Surrogate-model predictions

Compound	Symmetry	Case	Method	Result
alpha-quartz silicon dioxide	-	complex formed by a sulfur dopant on an oxygen site and vanadium at an interstitial site	surrogate HSE06 hybrid DFT	binding energy E_b (positive means attraction) for neutral pair from neutral constituents 0.52 eV
diamond cubic Si	Fd-3m	P on Si's site next to Ti on Si's site	estimated HSE06 hybrid DFT	binding energy E_b (positive means attraction) for neutral pair from neutral constituents 0.31 eV
gallium(III) arsenide	-	Ti_{Ga}–H_{i} complex	ML-HSE06 hybrid DFT	binding energy E_b (positive means attraction) for Ti_{Ga}⁰ + H_{i}⁺¹ -> (Ti_{Ga}-H_{i})⁺¹ 0.27 eV
m-hafnia	-	Y_{Hf}–N_{i} complex	ML-estimated HSE06 hybrid DFT	binding energy E_b (positive means attraction) for E_F at the CBM -0.35 eV
α-Al2O3	R-3c	Li on Al's site next to a vacancy of Al	surrogate HSE06 hybrid DFT	binding energy E_b (positive means attraction) for Li_{Al}⁰ + V_{Al}⁺¹ -> (Li_{Al}-V_{Al})⁺¹ 1.42 eV
4H-SiC	P63mc	Bi on C's site next to Ga on Si's site	estimated HSE06 hybrid DFT	binding energy E_b (positive means attraction) for Bi_{C}⁺² + Ga_{Si}⁻¹ -> (Bi_{C}-Ga_{Si})⁺¹ 1.42 eV
gallium(III) nitride	-	Mg_{Ga}–K_{i} complex	ML-HSE06 hybrid DFT	binding energy E_b (positive means attraction) for E_F at midgap 0.67 eV
aluminum nitride	-	Ba_{Al}–Ca_{Al} complex	surrogate HSE06 hybrid DFT	binding energy E_b (positive means attraction) for neutral pair from neutral constituents 0.74 eV